Properties predicted by machine learning for known or invented materials (not calculations):

Formula; Space group; Method; Remark; Estimated Eg [eV]
TbPO4; I41/amd; ML-HSE06; 4f levels left out; 8.07
AuGe16F31; #1; ML-GW (G0W0 from r²SCAN); -; 4.96
BaSbO2I; #63; ML-HSE06; -; 3.68
SrZnOS; #61; ML-HSE06; -; 3.81
La5PS4; #139; ML-HSE06; -; 0.00
Ag3SbO4; #12; ML-HSE06; -; 1.01
C9H10SrO12Pr; #2; ML-HSE06; 4f levels left out; 4.88
TlSeO3; #140; ML-HSE06; -; 3.62
Fe2CoNi3Au2C2; #229; ML-HSE06; -; 0.00
AgCd2GaSe2S2; #8; ML-GW (G0W0 from HSE06); -; 1.32
BiGa2AlS6; #15; ML-HSE06; -; 2.55
CrTlF5; #15; ML-HSE06; -; 2.34
Ca3Np3V6Co3O26; Pm; ML-HSE06; -; 1.93
LaCuSnSe3; Imm2; ML-HSE06; -; 1.53
GeMoO5; Pnma; ML-HSE06; -; 3.75
Rb3Cd2SbO6; #12; ML-HSE06; -; 3.17